Estimated by a model fitted to DFT

crystal & functional & remark & ideal work of separation [J m-2] \\
\hline
MoSi2-type OsAl$_2$(001)/tetragonal MgH$_2$(100) & estimated r²SCAN+rVV10 & - & 1.3 \\
Cd(0001)/Li$_2$O(111) (antifluorite type) & estimated r²SCAN+rVV10 & this method failed a lab check: a work of adhesion's change between two substrates & 0.5 \\
marcasite-type OsSb$_2$(010)/tetragonal ScPO$_4$(100) & estimated r²SCAN+rVV10 & - & 0.5 \\
tetragonal FePt(001)/hexagonal NbAu$_2$(11$\bar{2}$0) & estimated r²SCAN+rVV10 & - & 4.8 \\